Output of a DFT surrogate for real and hypothetical materials (not calculations)

Calculations on rubidium thallium chromium bromide (RbTl₂CrBr₆) (space group R3̄) with ML-r2SCAN+U+rVV10 yield a mh* of 2.40 m_e.
Calculations on lithium zinc phosphide (LiZnP) (space group Pbcm) with ML-r2SCAN yield a mh* of 0.46 m_e.
Calculations on magnesium beryllium zinc telluride (Mg₃Be₃Zn₄Te₁₀) (space group P2₁/c) with ML-r2SCAN+rVV10 yield a mh* of 0.70 m_e.
Calculations on Te₂Se₂O₃ (space group P1̄) with ML-r2SCAN+rVV10 yield a mh* of 0.97 m_e.
With ML-r2SCAN, we obtain for barium chromium hafnium oxide (BaCrHfO₆) (space group P4̄2₁m) a mh* of 3.3 m_e.
With ML-r2SCAN+rVV10, we obtain for GeAl₂Te₄ (space group P4/nnc) a mh* of 0.44 m_e.
With ML-r2SCAN+U, we obtain for SnV4O8 (space group C2) a mh* of 6.3 m_e.
Calculations on zinc indium thorium chloride (ZnIn₂ThCl₈) (space group Pmmm) with ML-r2SCAN+rVV10 yield a mh* of 1.22 m_e.
With ML-r2SCAN, we obtain for potassium thallium zinc fluoride (KTlZnF₆) (space group Imma) a mh* of 1.74 m_e.
Calculations on calcium hydride (CaH₂) (space group Pnma) with ML-r2SCAN yield a mh* of 1.26 m_e.
With ML-r2SCAN, we obtain for TlHgSb3S6 (space group P21/c) a mh* of 1.57 m_e.
Calculations on strontium scandium thallium selenide (SrSc₂Tl₂Se₅) (space group Cmmm) with ML-r2SCAN yield a mh* of 0.33 m_e.